Estimated by a model fitted to DFT

Compound  Space group  System  Functional  Result
bixbyite In2O3  Ia-3  complex of a B_In substitution and Sc at an In site  ML-HSE06  Fermi-level-dependent binding energy at the host's own trapped hole's level 0.25 eV
monoclinic HfO2  P21/c  nearest-neighbour pair of Br substituting for O and the Ta-on-Hf substitution  surrogate HSE06  association energy for Br_O(0) + Ta_Hf(-1) → Br_O–Ta_Hf(-1) 0.83 eV
monoclinic ZrO2  -  single Mn atom replacing Zr and the W-on-Zr substitution side by side  estimated HSE06  defect-pair binding energy for Mn_Zr(-2) + W_Zr(+1) → Mn_Zr–W_Zr(-1) 0.65 eV
wurtzite GaN  -  Y substituting for Ga and interstitial N on neighbouring sites  surrogate HSE06  complex binding energy with E_F at the conduction band's bottom 0.52 eV
w-AlN  -  Li on Al's site next to Se on N's site  ML-estimated HSE06  binding energy for E_F pinned at mid-gap 2.01 eV
2H-WS2  P63/mmc  Ag-on-W substitution in the first coordination shell of the Cl_S substitutional defect  surrogate HSE06  fixed-charge binding energy for Ag_W(-1) + Cl_S(+1) → Ag_W–Cl_S(0) 1.3 eV
ZrSiO4  I41/amd  Ti_Zr-V_Si pair  ML-estimated HSE06  binding energy (positive if they attract) (Ti_Zr(0) + v_Si(-1) → Ti_Zr–v_Si(-1)) 0.63 eV
beta-Ga2O3  C2/m  In-on-Ga substitution in the first coordination shell of one Sc atom in place of a host Ga atom  estimated HSE06  neutral binding energy 0.01 eV